# Machine-learning estimates for materials that may not exist

[ML-HSE06] Sr2CaC6O6N6 [R-3], (0001) surface, from the bulk band edges: ionization energy = 7.0 eV
[ML-r2SCAN+rVV10] melt-quenched amorphous Fe₄₇Cr₂₃B₁₇H₁₃ (density 2.275 g/cm³) (remark: a learned potential made the glass): Young's modulus = 190 GPa
[ML-r2SCAN+rVV10] melt-quenched amorphous (TiO₂)₀.₇₈₈(Al₂O₃)₀.₁₀₉(Ta₂O₅)₀.₁₀₃ (remark: a learned potential made the glass): formation energy = -3.2 eV/atom
[ML-HSE06] TaAuAg₂Te₄ [P4̄2m]: electronic permittivity = 7.0
[ML-r2SCAN+rVV10] amorphous Al46Zr24La23Hf7 oxide (remark: a learned potential made the glass): density = 5.1 g/cm³
[ML-r2SCAN+rVV10] (0001)-oriented ZrTl₃Sb₃S₈ surface [R3̄m]: ionization energy = 4.2 eV
[ML-r2SCAN+rVV10 with HSE06 band edges] Cmcm InVO4(010) on Cmce Ba2PdF6(100): valence offset (film less substrate) = -0.6 eV
[ML-r2SCAN] (103)-oriented W₂LaO₇ surface [I4/mmm]: adsorption energy of F by r2SCAN = -1.7 eV
[ML-r2SCAN] melt-quenched amorphous Si₀.₉₇Sc₀.₀₃O₁.₁₄₂N₀.₅₆₂ (remark: a learned potential made the glass): formation energy = -2.2 eV/atom
[ML-r2SCAN] STe [P4₂/mmc]: plasma frequency = 6.0 eV
[ML-HSE06 with spin–orbit coupling] junction between AlₓGa₁₋ₓN (x = 0.9375) and In₀.₁₂₅Al₀.₆₂₅Ga₀.₂₅N, strained to GaN (0001) (remark: this method failed a lab check): hole barrier from the first layer into the second = -0.2 eV
[ML-r2SCAN] Zn₂Ru₃Y₂ [C2/m]: predicted band gap = 0.0 eV